Machine-learning estimates, not calculations

monoclinic HfO₂ in P2₁/c, H–Si complex (Hᵢ–Si(O)) by ML-HSE06 -> binding energy for E_F at the CBM (positive if bound) 0.11 eV